A fitted model's guesses for materials that may not exist (not simulated directly).

* PdGa on β-Ga2O3(001): ML-r2SCAN meta-GGA interface energy 1.52 J m⁻²
* Sc5Sn3 on In2AsP(110): ML-r2SCAN meta-GGA interface energy -1.01 J m⁻²
* NbCrN on Si(001): ML-r2SCAN meta-GGA interface energy 0.71 J m⁻²
* CaAg on top of AlGaN2(000-1): ML-r2SCAN meta-GGA interface energy 1.03 J m⁻²
* NbB on top of InP(100): ML-r2SCAN meta-GGA interface energy 1.07 J m⁻²
* VNi3 on top of Si(100), with Hf segregation: ML-r2SCAN meta-GGA interface energy -0.08 J m⁻²
* Au3Cu on H-terminated diamond(001): ML-r2SCAN meta-GGA interface energy 0.97 J m⁻²
* Pd2B on top of O-terminated diamond(111): ML-r2SCAN meta-GGA interface energy -3.26 J m⁻²
* NbIr on top of SiGe(110): ML-r2SCAN meta-GGA interface energy 0.43 J m⁻²
* MgAu on top of SiGe(110): ML-r2SCAN meta-GGA interface energy 0.87 J m⁻²
* NbNi3 on top of ZnO(000-1): ML-r2SCAN meta-GGA interface energy 0.56 J m⁻²
* VNi2Ga on top of ZnO(000-1): ML-r2SCAN meta-GGA interface energy 0.02 J m⁻²